## cubic Au(110) on top of hexagonal InN(0001)B, lattice match 4
ML-r2SCAN+rVV10 with HSE06 band edges results
remark: this method failed a lab check
Schottky barrier to the valence band: 1.11 eV